Machine-learning estimates, not calculations

{"formula": "hexagonal Ta2AlC (0001) deposited on cubic BN (110)", "xc": "ML-estimated r2SCAN+rVV10", "remark": "this method failed a lab check: work of separation", "work of separation W_sep [J/m2]": 3.44}
{"formula": "P6/mmm HfB2(11-20) on Fm-3m Al(111)", "xc": "ML-estimated r2SCAN+rVV10", "work of separation W_sep [J/m2]": 3.14}
{"formula": "C2/m NbAs2(20-1) on R-3m RbHoO2(10-11)", "xc": "ML-estimated r2SCAN+rVV10", "remark": "this method failed a lab check: work of separation", "work of separation W_sep [J/m2]": 0.72}
{"formula": "orthorhombic Sr3SiO (010) deposited on cubic KCl (100)", "xc": "ML-estimated r2SCAN+rVV10", "work of separation W_sep [J/m2]": 0.36}
{"formula": "V (110)/VB (111) interface", "xc": "ML-estimated r2SCAN+rVV10", "remark": "this method has passed no lab check, and failed one on pairs that react", "work of separation W_sep [J/m2]": 5.4}
{"formula": "orthorhombic TaNi3 (100) deposited on tetragonal Ni3P (110)", "xc": "ML-estimated r2SCAN+rVV10", "work of separation W_sep [J/m2]": 3.84}
{"formula": "Pm-3m FeNi3(110) on Pnna GeAsSe(001)", "xc": "ML-estimated r2SCAN+rVV10", "remark": "this method failed a lab check: work of separation", "work of separation W_sep [J/m2]": 1.6}
{"formula": "tetragonal Cu2CdSnTe4 (101) deposited on cubic TlCl (110)", "xc": "ML-estimated r2SCAN+rVV10", "work of separation W_sep [J/m2]": 0.37}
{"formula": "monoclinic PbTi3O7 (100) deposited on cubic RbCaF3 (110)", "xc": "ML-estimated r2SCAN+rVV10", "work of separation W_sep [J/m2]": 0.54}
{"formula": "cubic YP (100) deposited on orthorhombic SrRuO3 (010)", "xc": "ML-estimated r2SCAN+rVV10", "work of separation W_sep [J/m2]": 3.3}
{"formula": "tetragonal Ta5Si3 (101) deposited on hexagonal Cr2AlC (0001)", "xc": "ML-estimated r2SCAN+rVV10", "work of separation W_sep [J/m2]": 5.24}
{"formula": "tetragonal TiGa3 (001) deposited on hexagonal Nb2GaC (0001)", "xc": "ML-estimated r2SCAN+rVV10", "work of separation W_sep [J/m2]": 4.44}
{"formula": "orthorhombic Au2O3 (110) deposited on rhombohedral NaYS2 (10-14)", "xc": "ML-estimated r2SCAN+rVV10", "work of separation W_sep [J/m2]": 2.54}
{"formula": "monoclinic TaS3 (10-1) deposited on cubic V (100)", "xc": "ML-estimated r2SCAN+rVV10", "work of separation W_sep [J/m2]": 3.47}
{"formula": "tetragonal Nb5Te4 (110) deposited on tetragonal TiGa3 (101)", "xc": "ML-estimated r2SCAN+rVV10", "work of separation W_sep [J/m2]": 1.35}
{"formula": "cubic PdAs2 (110) deposited on tetragonal CrO2 (100)", "xc": "ML-estimated r2SCAN+rVV10", "work of separation W_sep [J/m2]": 1.26}
{"formula": "tetragonal ZnGeAs2 (100) deposited on cubic Si (100)", "xc": "ML-estimated r2SCAN+rVV10", "work of separation W_sep [J/m2]": 1.6}
{"formula": "tetragonal Zr2Ni (101) deposited on tetragonal IrO2 (110)", "xc": "ML-estimated r2SCAN+rVV10", "work of separation W_sep [J/m2]": 5.74}
{"formula": "cubic MgCu2 (100) deposited on hexagonal NbSe2 (0001)", "xc": "ML-estimated r2SCAN+rVV10", "work of separation W_sep [J/m2]": 1.55}
{"formula": "Fm-3m K2S(110) on Ama2 Sr2SnS4(100)", "xc": "ML-estimated r2SCAN+rVV10", "work of separation W_sep [J/m2]": 0.57}
{"formula": "Ru (0001)/C-terminated Ti3AlC (001) interface", "xc": "ML-estimated r2SCAN+rVV10", "remark": "this method has passed no lab check, and failed one on pairs that react", "work of separation W_sep [J/m2]": 4.51}
{"formula": "monoclinic Sr2B2O5 (101) deposited on orthorhombic ZrO2 (100)", "xc": "ML-estimated r2SCAN+rVV10", "work of separation W_sep [J/m2]": 1.02}
{"formula": "Fm-3m BaS(100) on P213 RuSi(110)", "xc": "ML-estimated r2SCAN+rVV10", "work of separation W_sep [J/m2]": 0.92}
{"formula": "P63/mcm Sc5Ge3(10-10) on Cmmm BiTi8O7(010)", "xc": "ML-estimated r2SCAN+rVV10", "work of separation W_sep [J/m2]": 2.37}
{"formula": "Fm-3m Co(110) on Imma BaPbO3(121)", "xc": "ML-estimated r2SCAN+rVV10", "remark": "this method failed a lab check: work of separation", "work of separation W_sep [J/m2]": 3.19}
{"formula": "tetragonal Mn2Au (103) deposited on cubic Fe3Si (110)", "xc": "ML-estimated r2SCAN+rVV10", "work of separation W_sep [J/m2]": 3.25}
{"formula": "hexagonal Ni3N (0001) deposited on hexagonal Ta2GaC (0001)", "xc": "ML-estimated r2SCAN+rVV10", "work of separation W_sep [J/m2]": 5.68}
{"formula": "tetragonal ZrSiS (001) deposited on cubic TiCoSb (100)", "xc": "ML-estimated r2SCAN+rVV10", "remark": "this method failed a lab check: work of separation", "work of separation W_sep [J/m2]": 1.57}
{"formula": "hexagonal RhTe (10-10) deposited on tetragonal V3B2 (100)", "xc": "ML-estimated r2SCAN+rVV10", "work of separation W_sep [J/m2]": 3.24}
{"formula": "tetragonal W5Si3 (110) deposited on monoclinic TaSb2 (10-1)", "xc": "ML-estimated r2SCAN+rVV10", "work of separation W_sep [J/m2]": 2.05}
{"formula": "Fm-3m Rb2S(110) on Pnma YF3(010)", "xc": "ML-estimated r2SCAN+rVV10", "work of separation W_sep [J/m2]": 0.4}
{"formula": "monoclinic HfS3 (001) deposited on cubic Ge (110)", "xc": "ML-estimated r2SCAN+rVV10", "work of separation W_sep [J/m2]": 0.48}